Pd3Rh3Sc2 (Pm) by ML-r2SCAN meta-GGA → estimated band gap 0.00 eV
GaSb/Al0.9375Ga0.0625As0.25Sb0.75 heterojunction on GaAs(001) by ML-HSE06+SOC (remark: this method failed a lab check) → electron barrier from GaSb into Al0.9375Ga0.0625As0.25Sb0.75 -0.21 eV